Estimated by a model fitted to DFT

{"formula": "RbO (011) covered by Ti3Al (0001)", "xc": "ML-r²SCAN+rVV10", "remark": "this method failed a lab check: work of separation", "interface separation energy [J/m^2]": 0.51}